Estimates, from a fitted model

Columns: ML-estimated band gap [eV]; ML-estimated dielectric constant
La₀.₉₄Ti₀.₀₆H₂.₉: 1.58 21
Rb₃Bi₁.₁Sb₀.₉Br₉: 2.33 14
Tb0.8Lu0.2BiIn2O6: 2.95 34
Ho₀.₂Lu₁.₈Si₂O₇: 7.13 8
PbFS3: 2.15 25
Li₂Ho₂GeIrS₈: 1.88 13
Sc₁.₆Al₀.₄CuS₃.₅: 1.81 14
VOsS: 0.43 27
Co₀.₄₆Zn₀.₅₄ZrO₃: 2.98 20
Cr₀.₈V₀.₂AgP₂S₆: 1.14 10
Rb5SnAs3: 0.75 11
Yb4Mn5Cu4O20: 1.44 18
thallium lead trichloride (TlPbCl₃): 3.49 35
F-43m In0.6Al0.4As: 1.30 13
Er₀.₉Ce₀.₁Cl₃: 5.33 6.4
EuHgSe₂: 1.49 16
K₃Y₅Si₃P₂Se₂₀: 2.26 12
CsPbCClO3: 4.00 15
Er₂Te₃Ir₂O₁₃: 1.40 13
Hg₄CdAl₂Te₈: 1.05 15
CuAlO₀.₇S₁.₃: 2.92 10
CsTeI₃: 1.40 11
TiTlCu₄AgSe₅: 1.12 13
Sr0.04Ca0.96SiF6: 10.88 4.6
Ba₃Dy₂S₁₆F₄: 2.48 10
InAgZnSe3: 1.64 10
EuHg₀.₉Zn₀.₁GeSe₄: 2.01 14
Pn3̄m TbCo₂Ga₃O₈: 2.83 13
Tl₄MnI₆: 2.72 15
Gd₀.₉₇Dy₀.₀₃CrO₃: 3.23 22
La₃BiMo₂Se₂O₈: 1.03 30
InOsS: 0.75 21